Estimates from a network trained on simulations for real and hypothetical materials (not simulated directly):

Calculations on AgIBr$_2$ in C2/m with ML-r2SCAN+rVV10 yield a hole effective mass m$_h$* of 0.9 m0.
Calculations on MgLaAuSe$_3$ in Pmna with ML-r2SCAN+rVV10 yield a hole effective mass m$_h$* of 0.8 m0.
With ML-r2SCAN+rVV10, we obtain for C24H24N2O2 in P-1 a hole effective mass m$_h$* of 8 m0.
Calculations on Be$_2$CdCo$_3$S$_6$ in P-1 with ML-r2SCAN yield a hole effective mass m$_h$* of 3.0 m0.
With ML-r2SCAN+rVV10, we obtain for C$_4$H$_2$CdSi$_2$O$_2$ in C2/m a hole effective mass m$_h$* of 2.2 m0.
Calculations on Y(GeO3)(SO4)·3H2O in P21/m with ML-r2SCAN+rVV10 yield a hole effective mass m$_h$* of 10 m0.
Calculations on C$_{17}$H$_{19}$IN$_2$B in P-1 with ML-r2SCAN+rVV10 yield a hole effective mass m$_h$* of 7 m0.
With ML-r2SCAN+rVV10, we obtain for Cs$_{12}$Cd$_2$H$_6$I$_3$Br$_7$ in Cm a hole effective mass m$_h$* of 12 m0.
With ML-r2SCAN, averaged at 300 K, over all directions, we obtain for Bi$_3$VO$_7$ in P-1 an avg. m$_h$* of 4 m0.
With ML-r2SCAN, we obtain for Y$_6$AlSb$_3$CO$_{19}$ in P2$_1$/c a hole effective mass m$_h$* of 10 m0.
Calculations on C$_5$H$_9$SbCl$_3$NiNO$_3$ in Cc with ML-r2SCAN+rVV10 yield a hole effective mass m$_h$* of 9 m0.
With ML-r2SCAN+rVV10, we obtain for MgSb in P2$_1$/c a hole effective mass m$_h$* of 0.4 m0.
With ML-r2SCAN+rVV10, we obtain for FrSrYCl$_6$ in P-31c a hole effective mass m$_h$* of 7 m0.
With ML-r2SCAN+rVV10, we obtain for Mg$_2$SnSe$_4$ in P2$_1$/m a hole effective mass m$_h$* of 0.8 m0.
Calculations on ZnAl2Te4 in R-3m with ML-r2SCAN+rVV10, averaged at 300 K yield an avg. m$_h$* of 0.9 m0.
Calculations on Mg4Zn2Te3Se3 in P21 with ML-r2SCAN+rVV10 yield a hole effective mass m$_h$* of 0.9 m0.
Calculations on LiGdMgWS$_6$ in C2/m with ML-r2SCAN yield a hole effective mass m$_h$* of 1.1 m0.
With ML-r2SCAN, we obtain for SrCN$_2$ in Im-3 a hole effective mass m$_h$* of 2.1 m0.
With ML-r2SCAN, we obtain for Ga$_3$CuTe$_2$W$_2$Se$_6$ in P2$_1$3 a hole effective mass m$_h$* of 4 m0.
Calculations on Al$_3$SbTe$_2$Se in P-3m1 with ML-r2SCAN+rVV10 yield a hole effective mass m$_h$* of 0.6 m0.
With ML-r2SCAN+rVV10, we obtain for CsRbTe in P321 a hole effective mass m$_h$* of 2.9 m0.
With ML-r2SCAN+rVV10, we obtain for C$_{10}$H$_{12}$Cl$_6$O$_6$ in P2$_1$/c a hole effective mass m$_h$* of 9 m0.
Calculations on Rb3NaSb4Se2 in Cm with ML-r2SCAN yield a hole effective mass m$_h$* of 1.5 m0.
With ML-r2SCAN+rVV10, we obtain for ZnSe$_2$O$_6$·6H$_2$O in P-1 a hole effective mass m$_h$* of 9 m0.
Calculations on NdV(AsO$_4$)$_2$ in C2/m with ML-r2SCAN+U yield a hole effective mass m$_h$* of 14 m0.
With ML-r2SCAN, we obtain for AgLi$_3$O$_5$N$_5$ in P2$_1$/c a hole effective mass m$_h$* of 7 m0.
With ML-r2SCAN+U, we obtain for La$_4$TiCu$_2$NiO$_{11}$ in P-1 a hole effective mass m$_h$* of 1.4 m0.
With ML-r2SCAN, we obtain for PrTaTeO6 in P-31c a hole effective mass m$_h$* of 1.6 m0.
With ML-r2SCAN, we obtain for BaLaLuTiS3O3 in P21/c a hole effective mass m$_h$* of 1.1 m0.
Calculations on LaNbSe$_4$ in I-42m with ML-r2SCAN+rVV10 yield a hole effective mass m$_h$* of 0.7 m0.
With ML-r2SCAN+rVV10, we obtain for Mg12Sc2Hg3Te17S in Pba2 a hole effective mass m$_h$* of 1.1 m0.
With ML-r2SCAN, we obtain for KCa$_4$(BSe$_3$)$_3$ in Ama2 a hole effective mass m$_h$* of 1.8 m0.